ML-r²SCAN+rVV10 predicts that Nb (110)/Si-terminated W5Si3-structured Mo$_5$Si$_3$ (110) (remark: this method failed a lab check) has a work of separation of 4.18 J/m².
ML-r²SCAN with HSE06 band edges predicts that VPd3 on Cd2SeTe(001) (remark: this method failed a lab check) has an electron barrier of 0.13 eV.
ML-r²SCAN+rVV10 predicts that tetragonal Sr$_3$Ti$_2$O$_7$ (001) deposited on cubic InP (110) (remark: this method failed a lab check) has a work of separation of 0.65 J/m².
ML-r²SCAN predicts that Hf$_3$OsCu$_2$ (P$\bar{3}$m1) has an estimated band gap of 0.00 eV.
ML-r²SCAN+rVV10 with HSE06 band edges gives 1L-Sb$_2$Te$_3$ supported on Rh (111) (remark: this method failed a lab check) an electron barrier of -0.15 eV.
ML-r²SCAN+rVV10 with HSE06 band edges gives tetragonal Cu$_2$ZnSnSe$_4$ (001) on a SnSe (010) [Cmcm] substrate a valence offset (film less substrate) of -0.32 eV.
ML-r²SCAN+rVV10 with HSE06 band edges gives 1L-BiOI supported on V (110) (remark: this method failed a lab check) an electron barrier of -0.63 eV.
ML-r²SCAN with HSE06 band edges predicts that substitutional Mg on the Ga site in Ba$_5$CaGa$_2$N$_6$ (P1) (remark: further charges may be stable) has a transition level above valence band (0/-1) of 0.48 eV.